We used a machine-learned model to estimate what the named method would give for every value below; these are not calculations or measurements. Some random noise has been added.

Surrogate r2SCAN+rVV10 predicts the relaxed work of separation for NiAl(110) on NiSi(111) with oxygen at a dose of 7.0e14 cm^-2 trapped beneath the film (remark: this method has passed no lab check, and failed one on pairs that react) to be 1.7 J/m2.
The surrogate HSE06 hybrid DFT pairing energy for neutral pair from neutral constituents (energy released on pairing) for interstitial Pd next to interstitial Ta in rutile GeO2 (P42/mnm) is about 2.0 eV.
Estimated interfacial segregation energy (energy at the preferred interface site, taking the semiconductor interior as zero) for the Ru_i defect at the buried interface of Pt (fcc)-covered Ge(100) (remark: an idealized interface) (surrogate r2SCAN meta-GGA): about -2.0 eV.
Density functional theory with surrogate HSE06 hybrid DFT puts the E_bind (energy released on pairing) for neutral defects for a vacancy of N next to Se on N's site in wurtzite GaN (P63mc) at about 1.3 eV.
At the surrogate HSE06 hybrid DFT level, the stepwise interstitial binding energy for an extra iron atom between lattice sites bound to a vacancy decorated with two Sb on adjacent substitutional sites in Si-I (remark: all defects neutral) is 3.02 eV.
The surrogate HSE06 hybrid DFT data give the association energy (energy released on pairing, with all species neutral) for an adsorbed zinc atom and an extra vanadium atom on the monolayer side by side in 1L MoTe2 as about 1.23 eV.
